Surrogate-model predictions (not simulated directly).

triclinic Ce3PrHo3BeCrS13 (P-1, no. 2) by ML-DFT (r2SCAN) -> shear modulus 37.0 GPa